{"formula": "interface between AuPb2 and ZnSe (001)", "xc": "ML-DFT (r2SCAN)", "interfacial energy σ [J m-2]": 0.44}
{"formula": "interface between YPb2 and CdS (0001)", "xc": "ML-DFT (r2SCAN)", "interfacial energy σ [J m-2]": -1.34}
{"formula": "interface between Pt2Ge and Si (001), with In segregated at the interface", "xc": "ML-DFT (r2SCAN)", "interfacial energy σ [J m-2]": -0.26}
{"formula": "interface between IrO2 and GaSb (001)", "xc": "ML-DFT (r2SCAN)", "interfacial energy σ [J m-2]": -2.11}
{"formula": "interface between CaBi2 and ZnO (10-10)", "xc": "ML-DFT (r2SCAN)", "interfacial energy σ [J m-2]": -1.42}
{"formula": "Y3Si5 on GaP(110)", "xc": "ML-DFT (r2SCAN)", "interfacial energy σ [J m-2]": -0.05}
{"formula": "ZrRuSi on O-terminated diamond(111)", "xc": "ML-DFT (r2SCAN)", "interfacial energy σ [J m-2]": -5.49}
{"formula": "interface between TiNi3 and Si (111), with P segregated at the interface", "xc": "ML-DFT (r2SCAN)", "interfacial energy σ [J m-2]": 0.29}
{"formula": "NiSi on 3C-SiC(001)", "xc": "ML-DFT (r2SCAN)", "interfacial energy σ [J m-2]": 1.96}
{"formula": "interface between ErPt3 and AlN (10-10)", "xc": "ML-DFT (r2SCAN)", "interfacial energy σ [J m-2]": 1.79}
{"formula": "interface between ZrIr3 and AlGaSb2 (001)", "xc": "ML-DFT (r2SCAN)", "interfacial energy σ [J m-2]": 0.62}
{"formula": "interface between LaB6 and AlN (10-10)", "xc": "ML-DFT (r2SCAN)", "interfacial energy σ [J m-2]": 2.56}
{"formula": "interface between ZrMo2 and Ga2AsSb (001)", "xc": "ML-DFT (r2SCAN)", "interfacial energy σ [J m-2]": 0.11}
{"formula": "interface between PtCoO2 and AlGaN2 (10-10)", "xc": "ML-DFT (r2SCAN)", "interfacial energy σ [J m-2]": -0.74}
{"formula": "Nb5Si3 on Cd2SeTe(110)", "xc": "ML-DFT (r2SCAN)", "interfacial energy σ [J m-2]": 1.23}
{"formula": "Ru on 3C-SiC(110)", "xc": "ML-DFT (r2SCAN)", "interfacial energy σ [J m-2]": 2.31}